Machine-learning estimates, not calculations

## tungstenite (WS2) in P63/mmc, substitutional Cu on the W site next to C substituting for S
estimated HSE06 results
remark: shallow levels aren't counted
transition level below conduction band (0/-1): 1.12 eV

## 4H-SiC in P63mc, single Li interstitial and a vacant C site on neighbouring sites
estimated HSE06 results
remark: shallow levels aren't counted
transition level below conduction band (+1/0): 1.3 eV

## rutile SnO2, Cd_Sn-Zn_Sn pair
ML-predicted HSE06 results
remark: shallow levels aren't counted
CBM-referenced depth of ε(-1/-2): 1.41 eV

## tetragonal SrTiO3, vacancy on the Ti site beside substitutional Zr on the Sr sublattice
estimated HSE06 results
remark: shallow levels aren't counted
depth of the +2/-2 level below the CBM: 2.24 eV

## litharge-type SnO, Fe at an interstitial site adjacent to Na at an interstitial site
ML-estimated HSE06 results
remark: shallow levels aren't counted
charge transition level (+2/+1) below the conduction band minimum: 0.26 eV

## alpha-Al2O3 in R-3c, V_Al-O_i pair
ML-estimated HSE06 results
remark: shallow levels aren't counted
transition level below conduction band (+2/+1): 7.4 eV

## CuAu-I ordered InGaAs2 in P-4m2, copper in place of one indium atom paired with a silicon atom occupying an indium site, an ordered alloy
ML-predicted HSE06 results
remark: shallow levels aren't counted
energy of the 0/-1 transition below the conduction band bottom: 0.51 eV

## tetragonal GeO2, vacant O site paired with a Ge interstitial
ML-estimated HSE06 results
remark: shallow levels aren't counted
transition level below conduction band (+2/0): 0.31 eV

## monoclinic HfO2 in P21/c, Nb at a Hf site paired with Zr on the Hf site
estimated HSE06 results
remark: shallow levels aren't counted
depth of the 0/-1 level below the CBM: 1.19 eV

## wurtzite ZnO, interstitial Cr atom with one Cl atom in an interstitial position as its nearest neighbour
ML-HSE06 results
remark: shallow levels aren't counted
transition level below conduction band (+4/+3): 2.43 eV

## zircon-type HfSiO4, Be on Si's site next to Si on Hf's site
estimated HSE06 results
remark: shallow levels aren't counted
-1/-2 transition level relative to the CBM (downward): 5.36 eV

## fluorite CaF2, Hf replacing a Ca atom next to a vacant F site
estimated HSE06 results
remark: shallow levels aren't counted
transition level below conduction band (+3/+2): 3.16 eV

## zinc-blende GaAs, F-on-As substitution and substitutional Ga on the As site on neighbouring sites
surrogate HSE06 results
remark: shallow levels aren't counted
0/-2 thermodynamic level below the CBM: 0.19 eV

## diamond-cubic Ge in Fd-3m, P substituting for Ge with substitutional Ru on the Ge site as its nearest neighbour
surrogate HSE06 results
remark: shallow levels aren't counted
distance of the +1/0 level below the conduction band: 0.09 eV

## rhombohedral LaAlO3, Be_Al-Y_Al pair
ML-HSE06 results
remark: shallow levels aren't counted
E_C − ε(+1/0): 4.54 eV

## wurtzite GaN in P63mc, scandium in place of one gallium atom paired with a Sr_Ga substitution
ML-predicted HSE06 results
remark: shallow levels aren't counted
ε(0/-1) measured down from the conduction band edge: 2.52 eV

## wurtzite BeO, nearest-neighbor pair of a Si_Be substitution and As at an O site
ML-estimated HSE06 results
remark: shallow levels aren't counted
+3/+2 thermodynamic level below the CBM: 8.56 eV

## bulk hexagonal BN, complex of phosphorus replacing a boron atom and an antimony atom occupying a boron site
ML-estimated HSE06 results
remark: shallow levels aren't counted
transition level below conduction band (0/-1): 0.81 eV

## Si2N2O in Cmc21, O at a N site paired with a Fe interstitial
ML-estimated HSE06 results
remark: shallow levels aren't counted
+2/+1 level below the conduction band minimum: 4.89 eV

## quartz (SiO2) in P3221, substitutional Ga on the O site immediately neighbouring one Sc atom in place of a host Si atom
surrogate HSE06 results
remark: shallow levels aren't counted
energy of the +1/0 transition below the conduction band bottom: 4.68 eV

## monoclinic Ga2O3, Al on Ga's site next to P on O's site
surrogate HSE06 results
remark: shallow levels aren't counted
+1/-1 level below the conduction band minimum: 1.53 eV